Neural-network predictions (not simulated directly):

When a nickel atom occupying a magnesium lattice site in Mg2TeSe [P3m1] (defect formation energy minimized over growth conditions) is calculated with ML-r2SCAN+rVV10 with HSE06 band edges (remark: further charges may be stable), the ΔH_f (E_F = E_VBM + E_g/2) is 1.06 eV.
When an aluminum atom occupying a silicon lattice site in Ag6SiO4(SO4) [I41/amd] is calculated with an ML model of the study of a defect (r2SCAN, against HSE06's band edges) (remark: further charges may be stable), the defect formation energy for a midgap Fermi level, minimized over the allowed atomic chemical potentials is 1.05 eV.
We ran ML-r2SCAN+rVV10 with HSE06 band edges on F on O's site in Sn4O3Se [R3m] (in the growth that favours it most) (remark: further charges may be stable) and found that its ΔH_f (E_F = E_VBM + E_g/2) is 0.50 eV.
When a palladium atom occupying a cadmium lattice site in Cd4TeSe3 [R3m] (defect formation energy minimized over growth conditions) is calculated with ML-r2SCAN+rVV10 with HSE06 band edges (remark: further charges may be stable), the ΔH_f (E_F = E_VBM + E_g/2) is 1.34 eV.
When a tellurium antisite on the magnesium site in Mg2Be2Zn2CdTe7 [Immm] (defect formation energy minimized over growth conditions) is calculated with ML-r2SCAN+rVV10 with HSE06 band edges (remark: further charges may be stable), the ΔH_f (E_F = E_VBM + E_g/2) is 1.39 eV.
We ran an ML model of the study of a defect (r2SCAN, against HSE06's band edges) on a bismuth atom occupying a titanium lattice site in beryllium titanium nitride (Be5TiN4) [Pmma] (remark: further charges may be stable) and found that its defect formation energy for a midgap Fermi level, minimized over the allowed atomic chemical potentials is 5.95 eV.
When a phosphorus atom occupying a tellurium lattice site in BiSiTe3 [P-31m] (defect formation energy minimized over growth conditions) is calculated with ML-r2SCAN+rVV10 with HSE06 band edges (remark: further charges may be stable), the ΔH_f (E_F = E_VBM + E_g/2) is 0.51 eV.
When a lithium atom occupying a cadmium lattice site in cadmium zinc sulfide (CdZnS2) [Pmc21] (defect formation energy minimized over growth conditions) is calculated with ML-r2SCAN with HSE06 band edges (remark: further charges may be stable), the ΔH_f (E_F = E_VBM + E_g/2) is 0.08 eV.